Surrogate-model predictions

1. indium gallium zinc oxide (InGaZnO₄) in P2/m, #10, Zr substitutional on Ga neighboring Cr in an interstitial position, atomically ordered alloy: ML-HSE06 binding energy (positive if bound) for Zr_Ga⁺ + Crᵢ³⁺ → (Zr_Ga–Crᵢ)⁴⁺ -0.98 eV
2. 4H-carborundum in P6₃mc, #186, S substitutional on Si neighboring Fe in an interstitial position: ML-HSE06 binding energy (positive if bound) for S_Si⁰ + Feᵢ⁰ → (S_Si–Feᵢ)⁰ 1.09 eV
3. gallium mononitride (GaN), C substitutional on Ga neighboring a Na substitutional on Ga: ML-estimated HSE06 binding energy (positive if bound) for C_Ga⁺ + Na_Ga⁻ → (C_Ga–Na_Ga)⁰ 1.86 eV
4. alpha-Al2O3 in R-3c, Fe on Al's site next to a vacancy of Al: ML-estimated HSE06 binding energy (positive if bound) for Fe_Al⁻ + V_Al³⁻ → (Fe_Al–V_Al)⁴⁻ -0.97 eV
5. bixbyite diindium trioxide in Ia-3, #206, Hf substitutional on In neighboring a Sc substitutional on In: ML-estimated HSE06 binding energy (positive if bound) for neutral pair from neutral constituents 0.08 eV
6. zinc-blende Si₀.₅Ge₀.₅ in F-43m, #216, As substitutional on Si neighboring Ni in an interstitial position, atomically ordered alloy: estimated HSE06 binding energy (positive if bound) for As_Si⁺ + Niᵢ⁰ + e⁻ → (As_Si–Niᵢ)⁰ 0.08 eV
7. monoclinic hafnium(IV) oxide, O-on-Hf antisite defect neighboring Li in an interstitial position: ML-predicted HSE06 binding energy (positive if bound) for EF at the CBM 2.25 eV
8. alpha-calcium difluoride, C in an interstitial position neighboring Cr in an interstitial position: surrogate HSE06 binding energy (positive if bound) for Cᵢ⁻ + Crᵢ⁺ → (Cᵢ–Crᵢ)⁰ 1.55 eV